# Neural-network predictions for possibly hypothetical materials (not simulated directly)

TlSbS2 (space group P21/c), S vacancy / ML-r²SCAN with HSE06 band edges (remark: further charges may be stable) / (+/0) level relative to the valence band maximum: 0.93 eV
triclinic BaSi7P10 (space group P1), interstitial Si / ML-DD-RSH-CAM (remark: further charges may be stable) / (+/0) level relative to the valence band maximum: 1.34 eV
monoclinic Mg3Se2S (space group Cc), S vacancy / ML-DD-RSH-CAM (remark: further charges may be stable) / (+/0) level relative to the valence band maximum: 2.68 eV
Li3BN2 (space group P21/c), P on N's site / ML-DFT-HSE06 (remark: further charges may be stable) / (+/0) level relative to the valence band maximum: 0.70 eV
AlSbO4 (space group C2/c), Si on Sb's site / ML-DFT-HSE06 (remark: further charges may be stable) / (+/0) level relative to the valence band maximum: 0.81 eV
cubic InAl3P4 (space group P-43m), interstitial Al / ML-DFT-HSE06 (remark: further charges may be stable) / (+/0) level relative to the valence band maximum: 2.34 eV
rhombohedral RbDyO2 (space group R-3m), vanadium-for-Dy substitution / ML-r²SCAN with HSE06 band edges (remark: further charges may be stable; 4f levels left out) / (+/0) level relative to the valence band maximum: 2.77 eV
orthorhombic AlInGa6Sb8 (space group C2221), antisite Sb on the In sublattice / ML-DFT-HSE06 (remark: further charges may be stable) / (+/0) level relative to the valence band maximum: 0.72 eV
orthorhombic SrCa2PuNbO8 (space group Amm2), Nb vacancy / ML-DFT-HSE06 (remark: further charges may be stable) / (+/0) level relative to the valence band maximum: 0.73 eV
cubic BaTe (space group Fm-3m), Y-for-Ba substitution / ML-r²SCAN+rVV10 with HSE06 band edges (remark: further charges may be stable) / (+/0) level relative to the valence band maximum: 2.30 eV
orthorhombic ScIn2N3 (space group Cmc21), Au-for-In substitution / ML-DFT-HSE06 (remark: further charges may be stable) / (+/0) level relative to the valence band maximum: 0.73 eV
orthorhombic CaZnO2 (space group Pna21), N-for-O substitution / ML-DFT-HSE06 (remark: further charges may be stable) / (+/0) level relative to the valence band maximum: 0.84 eV
orthorhombic CsNaSb (space group C222), Sb vacancy / ML-DFT-HSE06 (remark: further charges may be stable) / (+/0) level relative to the valence band maximum: 0.79 eV
monoclinic Zn2Sn2AsP3 (space group C2), Sb-for-Sn substitution / ML-DFT-HSE06 (remark: further charges may be stable) / (+/0) level relative to the valence band maximum: 1.21 eV
tetragonal MgHgSi2P4 (space group I-4), In-for-Mg substitution / ML-r²SCAN with HSE06 band edges (remark: further charges may be stable) / (+/0) level relative to the valence band maximum: 2.14 eV
rhombohedral In2S3 (space group R-3c), interstitial H atom / ML-DFT-HSE06 (remark: further charges may be stable) / (+/0) level relative to the valence band maximum: 1.42 eV